Machine-learning estimates, not calculations

1. SiO₂ (110) (I4̄2d)/Zr₃GeO₈ (001) (I4̄2m): ML-estimated r2SCAN+rVV10 work of separation per unit area 2.72 J m⁻²
2. Ni (111) (Fm3̄m)/ScNiBi (110) (F4̄3m): ML-estimated r2SCAN+rVV10 (remark: this method failed a lab check: work of separation) work of separation per unit area 2.99 J m⁻²
3. CuAu (110) (P4/mmm)/Cr₂O₃ (0001) (R3̄c): ML-estimated r2SCAN+rVV10 (remark: this method failed a lab check: work of separation) work of separation per unit area 1.51 J m⁻²
4. P21212 Pd7Se4(110) on P6/mmm YSi2(10-11): ML-estimated r2SCAN+rVV10 work of separation per unit area 2.46 J m⁻²
5. MgCu₂ (110) (Fd3̄m)/IrO₂ (110) (P4₂/mnm): ML-estimated r2SCAN+rVV10 work of separation per unit area 3.11 J m⁻²
6. Cu (100) (Fm3̄m)/ThCu₂P₂ (0001) (P3̄m1): ML-estimated r2SCAN+rVV10 (remark: this method failed a lab check: work of separation) work of separation per unit area 2.04 J m⁻²
7. P6222 TaGe2(0001) on P-3m1 Sb2Te(0001): ML-estimated r2SCAN+rVV10 work of separation per unit area 1.16 J m⁻²
8. R-3m MoB2(10-11) on P63/mmc MoTe2(0001): ML-estimated r2SCAN+rVV10 (remark: this method failed a lab check: work of separation) work of separation per unit area 1.38 J m⁻²
9. Ti₂AlN (0001) (P6₃/mmc)/SnSe (100) (Pnma): ML-estimated r2SCAN+rVV10 (remark: this method failed a lab check: work of separation) work of separation per unit area 2.78 J m⁻²
10. ZnSe (110) (F4̄3m)/RuSb₂ (110) (Pnnm): ML-estimated r2SCAN+rVV10 work of separation per unit area 0.49 J m⁻²
11. Bi₂Ru₂O₇ (111) (Fd3̄m)/CaAgAs (0001) (P6̄2m): ML-estimated r2SCAN+rVV10 (remark: this method failed a lab check: work of separation) work of separation per unit area 1.63 J m⁻²
12. Cmcm CaTi2O4(010) on I4/mcm W5Si3(100): ML-estimated r2SCAN+rVV10 work of separation per unit area 2.04 J m⁻²
13. NiMnSb (111) (F4̄3m)/Y₂C (0001) (R3̄m): ML-estimated r2SCAN+rVV10 work of separation per unit area 2.49 J m⁻²
14. Ir₂P (111) (Fm3̄m)/PbTi₃O₇ (001) (P2₁/m): ML-estimated r2SCAN+rVV10 (remark: this method failed a lab check: work of separation) work of separation per unit area 1.3 J m⁻²
15. TiSe₂ (0001) (P3̄m1)/CdTe (111)B (F4̄3m): ML-estimated r2SCAN+rVV10 (remark: this method failed a lab check: work of separation) work of separation per unit area 0.35 J m⁻²
16. Pd₃Sn (111) (Pm3̄m)/Nb₂O₅ (100) (C2/c): ML-estimated r2SCAN+rVV10 (remark: this method failed a lab check: work of separation) work of separation per unit area 0.93 J m⁻²
17. Fm-3m Al(100) on F-43m ScAuSn(100): ML-estimated r2SCAN+rVV10 (remark: this method failed a lab check: work of separation) work of separation per unit area 2.12 J m⁻²
18. TaRu (101) (P4/mmm)/Au (100) (Fm3̄m): ML-estimated r2SCAN+rVV10 work of separation per unit area 3.61 J m⁻²
19. CdTe (111)B (F4̄3m)/MoS₂ (0001) (P6₃/mmc): ML-estimated r2SCAN+rVV10 work of separation per unit area 0.26 J m⁻²
20. Fm-3m Ag(110) on Pnma Rb2ZnCl4(001): ML-estimated r2SCAN+rVV10 (remark: this method failed a lab check: work of separation) work of separation per unit area 0.36 J m⁻²
21. P6222 NbGe2(0001) on C2/m Pt3Si(11-1): ML-estimated r2SCAN+rVV10 work of separation per unit area 3.3 J m⁻²
22. YB₁₂ (110) (Fm3̄m)/W₂B (101) (I4/mcm): ML-estimated r2SCAN+rVV10 work of separation per unit area 4.89 J m⁻²
23. TiSb₂ (110) (I4/mcm)/SnWO₄ (010) (Pnna): ML-estimated r2SCAN+rVV10 (remark: this method failed a lab check: work of separation) work of separation per unit area 0.65 J m⁻²
24. Sm₂O₂S (0001) (P3̄m1)/Ca₂PI (0001) (R3̄m): ML-estimated r2SCAN+rVV10 work of separation per unit area 0.16 J m⁻²